Values estimated by a neural network for possibly hypothetical materials (not first-principles results).

BiAlO3 (space group Pnma), Bi vacancy, in the growth that favours it most by ML-r²SCAN with HSE06 band edges (remark: further charges may be stable) => ΔH_f (E_F = E_VBM + E_g/2) 0.25 eV
ordered Cd0.2Zn0.8Se (space group I-4m2), antisite cadmium on the zinc sublattice (Cd_{Zn}), in the growth that favours it most by ML-r²SCAN with HSE06 band edges (remark: further charges may be stable) => ΔH_f (E_F = E_VBM + E_g/2) 0.04 eV
Be12Cd17S2Te27 (space group I-4m2), beryllium self-interstitial (Be_{i}), in the growth that favours it most by ML-r²SCAN with HSE06 band edges (remark: further charges may be stable) => ΔH_f (E_F = E_VBM + E_g/2) 2.33 eV
Au2Se2Sr (space group I4_1/amd), vacant selenium site (Va_{Se}), in the growth that favours it most by ML-r²SCAN+rVV10 with HSE06 band edges (remark: further charges may be stable) => ΔH_f (E_F = E_VBM + E_g/2) 1.77 eV